Machine-learning estimates, not calculations

ML-estimated HSE06 gives La on Hf's site next to Li on Hf's site in monoclinic HfO2 (remark: shallow levels aren't counted) a -2/-4 level, VBM-referenced of 2.29 eV.
ML-estimated HSE06 predicts that the H interstitial directly beside the Mn interstitial in diamond cubic Si [Fd-3m] has a binding energy at E_F = mid-gap of 1.55 eV.
estimated HSE06 gives mobile interstitial Fe carrying total charge +2 in θ-Al2O3 an activation energy for migration of 0.51 eV.
ML-predicted HSE06 predicts that a complex of a Bi atom occupying a C site and Ge on the Si site in 4H-SiC has a pair binding energy at total charge +1 of -0.07 eV.
ML-HSE06 predicts that the 1NN complex of the Ba_Zr substitutional defect with Li at a site normally held by Zr in monoclinic ZrO2 has a binding energy (positive if they attract) (Ba_Zr(0) + Li_Zr(0) → Ba_Zr–Li_Zr(0)) of 2.1 eV.